Machine-learning estimates, not calculations

Crystal	Symmetry	System	Method	Remark	Result
ZrO<sub>2</sub>	P4<sub>2</sub>/nmc, No. 137	Ta<sub>i</sub> diffusion, tetragonal, q=+5	surrogate r²SCAN	-	migration barrier 2.99 eV
GeO<sub>2</sub>	P3<sub>1</sub>21, No. 152	Mn<sub>i</sub> diffusion, α-quartz, q=+1	ML-r²SCAN	-	migration barrier 0.27 eV
Y<sub>2</sub>O<sub>3</sub>	Ia-3, No. 206	vacancy-assisted diffusion of substitutional As on O sites, bixbyite, q=-1	surrogate HSE	-	migration barrier 3.12 eV
GaN	P63mc	Lu migration by the vacancy mechanism, wurtzite, on Ga's site, paired with a vacancy of Ga, charge -3	ML-r²SCAN	-	migration barrier 2.44 eV
InGaZnO4	P2/m	Ga on Zn's site next to interstitial Mn, an ordered alloy	ML-HSE	shallow levels aren't counted	(3+/2+) triple donor level above the valence band 1.56 eV
beta-Ga2O3	C2/m	As on Ga's site next to Cl on O's site	ML-predicted HSE	-	pair binding energy (As<sub>Ga</sub><sup>2+</sup> + Cl<sub>O</sub><sup>+</sup> → (As<sub>Ga</sub>-Cl<sub>O</sub>)<sup>3+</sup>, positive if bound) -1.03 eV
beta-Si<sub>3</sub>N<sub>4</sub>	P6<sub>3</sub>/m, No. 176	O-on-N substitution adjacent to a Na-on-Si substitution	surrogate HSE	shallow levels aren't counted	(−/2−) double acceptor level above the valence band 1.78 eV
3C-SiC	F-43m	B on Si's site next to Ge on Si's site	ML-predicted HSE	shallow levels aren't counted	(0/−) acceptor level above the valence band 0.4 eV